# Surrogate-model predictions (not first-principles results)

With ML-r²SCAN+rVV10, we obtain for Cd$_{16}$S$_{3}$Te$_{14}$V in #64 a heat of formation of -0.49 eV/atom.
With ML-r²SCANh, we obtain for Nb$_{2}$O$_{6}$Pb in #166 a heat of formation of -2.58 eV/atom.